Estimates from a network trained on simulations:

Calculations on La4 O12 Pt3 Zn1 (P1̄, triclinic) with ML-r²SCAN+U and HSE06 yield a position of the strongest infrared absorption band of 492 1/cm.
With ML-r2SCAN meta-GGA, we obtain for AuVO3 (Imma) a position of the strongest infrared absorption band of 700 1/cm.
Calculations on As1 In1 Rb1 (C2/m, monoclinic) with ML-r²SCAN+rVV10 and HSE06 yield a position of the strongest infrared absorption band of 154 1/cm.
Calculations on Fe3 La4 O12 Tl1 (P6₃/mmc, hexagonal) with ML-r2SCAN meta-GGA yield a position of the strongest infrared absorption band of 243 1/cm.
Calculations on Nb1 Ru2 S6 Ta1 (Pnma, orthorhombic) with ML-r2SCAN meta-GGA yield a position of the strongest infrared absorption band of 318 1/cm.
With ML-r2SCAN meta-GGA, we obtain for Bi1 Lu1 O3 (R3̄, rhombohedral) a position of the strongest infrared absorption band of 252 1/cm.
Calculations on Br2 Fe2 O4 Sr3 (I4/mmm, tetragonal) with ML-r²SCAN+U and HSE06 yield a position of the strongest infrared absorption band of 322 1/cm.
With ML-r2SCAN meta-GGA, we obtain for CaSm2SnO6 (R-3) a position of the strongest infrared absorption band of 363 1/cm.